an ML model of the study of adsorption in HSE06 (starting from r2SCAN's structures) gives the (111) surface of FePt3 (Pm-3m) a S adsorption energy (HSE06) of -1.64 eV. ML-r2SCAN predicts that Y₄WN₅(312̄) (C2/m, no. 12) has a γ_surf of 1.11 J m⁻². ML-PBEsol gives Cu₅Pd₂ (P3̄1m, no. 162) a modulus of elasticity in shear of 57 GPa. ML-r2SCAN predicts that melt-quenched amorphous Fe₅₃In₁₉Co₁₁P₁₇ (remark: a learned potential made the glass; the modulus is about 15% above a fully relaxed glass's) has a Young's modulus E of 104 GPa.